Rough figures, taken from calculations and perturbed at random.

Based on approximate hybrid DFT (HSE06), the metastable transition level above valence band (+1/0) for the Hf_La–Hf_La complex in A-lanthanum oxide is estimated at about 5.27 eV.
Approximate DFT (r2SCAN) | the Ca_Ga–P_N complex in hexagonal gallium nitride (remark: Ca_Ga–P_N can rearrange into a lower defect) | metastable transition level above valence band (+2/+1) | -0.60 eV
The approximate hybrid DFT (HSE06) number for the metastable transition level above valence band (+1/0) of the N_O defect in hexagonal lanthanum oxide (No. 164) is 1.68 eV.
With the approximate DFT (r2SCAN) functional, the metastable transition level above valence band (0/-1) for the Ge_La–Y_La complex in hexagonal lanthanum oxide (remark: Ge_La–Y_La(-1) has rearranged away from the named sites; the host may rearrange around Ge_La–Y_La(-1)) works out to about 2.5 eV.
This section concerns Mg on Al's site next to N on O's site in rhombohedral LaAlO3 (R-3c) (remark: Mg_Al–N_O(+1) has rearranged away from the named sites; the host may rearrange around Mg_Al–N_O(+1); Mg_Al–N_O(0) is lower with its parts further apart), whose metastable transition level above valence band (+1/0) in approximate hybrid DFT (HSE06) is 1.64 eV.
If you need the metastable transition level above valence band (-2/-3) for Y on Al's site next to interstitial N in wurtzite AlN (P63mc), approximate hybrid DFT (HSE06) gives about 3.90 eV.
The approximate DFT (r2SCAN) metastable transition level above valence band (+1/0) for the Ca_Y–N_O complex in C-type yttrium oxide is 1.51 eV.
Modelling the Sr_Hf–Ta_Hf complex in ferroelectric orthorhombic hafnium oxide with approximate DFT (r2SCAN), one finds that the metastable transition level above valence band (-2/-3) is 4.89 eV.
According to approximate DFT (r2SCAN), the metastable transition level above valence band (+5/+4) for the N_O–H_i complex in bixbyite indium oxide (No. 206) (remark: N_O–H_i(+4) may not be converged) equals -0.71 eV.
With the approximate hybrid DFT (HSE06) functional, the metastable transition level above valence band (+2/+1) for the Hf_Al–H_i complex in theta-alumina works out to about 4.67 eV.
If you need the metastable transition level above valence band (0/-1) for Li on Mg's site next to interstitial H in MgO (Fm-3m), approximate DFT (r2SCAN) gives 5.7 eV.
As for the O_P–O_P complex in zinc-blende indium phosphide (No. 216), the metastable transition level above valence band (+1/0) with approximate DFT (r2SCAN) comes out at about 0.6 eV.
Applied to S on P's site next to Sn on In's site in zinc-blende InP (F-43m), approximate DFT (r2SCAN) gives the metastable transition level above valence band (+1/0) as 1.0 eV.
According to approximate PBE0, the metastable transition level above valence band (+1/0) for the N_O defect in monoclinic HZO (HfZrO4) (No. 7, an ordered alloy) equals about 2.3 eV.
As for Sc on Hf's site next to Sr on Hf's site in HfO2 (Pca21), the metastable transition level above valence band (-1/-2) with approximate hybrid DFT (HSE06) comes out at 1.59 eV.
For the N_P–V_P complex in cubic gallium phosphide (remark: N_P–v_P can rearrange into a lower defect), the metastable transition level above valence band (+1/0) expected from approximate hybrid DFT (HSE06) is about 1.20 eV.
Next is P on Si's site next to interstitial O in β-Si3N4 (P63/m) (remark: the host may rearrange around P_Si–O_i(-3)), where approximate DFT (r2SCAN) puts the metastable transition level above valence band (-2/-3) at 3.29 eV.
